Machine-learning estimates, not calculations

* 4H-SiC, complex of an Au dopant on a Si site and interstitial N (Au_Si–N_i): surrogate HSE association energy (Au_Si (q = -2) + N_i (q = 0) ⇌ (Au_Si-N_i) (q = -2), isolated defects minus complex) 1.23 eV
* bixbyite In2O3 (Ia-3), complex of a Hf dopant on an In site and interstitial K (Hf_In–K_i): ML-estimated HSE association energy (Hf_In (q = +1) + K_i (q = +1) ⇌ (Hf_In-K_i) (q = +2), isolated defects minus complex) -0.29 eV
* wurtzite GaN, complex of a Sb dopant on a Ga site and the Ga self-interstitial (Sb_Ga–Ga_i): ML-predicted HSE association energy (Sb_Ga (q = +2) + Ga_i (q = +1) + 2 e⁻ ⇌ (Sb_Ga-Ga_i) (q = +1), isolated defects minus complex) 0.28 eV
* baddeleyite-type HfO2, complex of a Mg dopant on a Hf site and the O self-interstitial (Mg_Hf–O_i): ML-estimated HSE association energy (neutral defects, isolated defects minus complex) 1.41 eV